# Properties predicted by machine learning for materials that may not exist (not calculations)

Q: What does ML-r2SCAN+rVV10 give for MnNa2STe [P3m1]?
A: The effective mass of holes in the c direction is 3.8 m₀.

Q: What does ML-r2SCAN+U give for AsCaCoO6 [P312]?
A: The effective mass of holes in the c direction is 5.3 m₀.

Task: estimate the ML-DFT (r2SCAN) result for MgO6Rh2Sn [R3].
Answer: effective mass of holes in the c direction 3.3 m₀

Task: estimate the ML-r2SCAN+U result for AcFe2Mo2NbO14Ta [P2].
Answer: effective mass of holes in the c direction 18.6 m₀

Q: What does ML-DFT (r2SCAN) give for O6Rh2SrTi [R3]?
A: The effective mass of holes in the c direction is 3.7 m₀.

Task: estimate the ML-DFT (r2SCAN) result for Sn3SeO4I2 [Amm2].
Answer: effective mass of holes in the c direction 7.0 m₀

Task: estimate the ML-r2SCAN+rVV10 result for Cl6GaInSn2 [R3].
Answer: effective mass of holes in the c direction 2.92 m₀

Q: What does ML-r2SCAN+rVV10 give for H3NaSe [Pmc2_1]?
A: The effective mass of holes in the c direction is 2.07 m₀.